Compound & Theory & n-type SBH [eV] \\
\hline
Cr(110) on Pb-ended PbTiO3(100) (tetragonal perovskite structure) & ML-r2SCAN+rVV10 with HSE06 band edges & 0.6 \\
Zn(0001) on Sr-ended orthorhombic perovskite-type SrZrO$_{3}$(101) & ML-r2SCAN+rVV10 with HSE06 band edges & 1.8 \\
Nb(110) on matlockite-type LaOBr(001) & ML-r2SCAN+rVV10 with HSE06 band edges & 1.1 \\
Pd(001) on Si3N4(10−10) (α-silicon nitride structure) & ML-r2SCAN+rVV10 with HSE06 band edges & 4.4 \\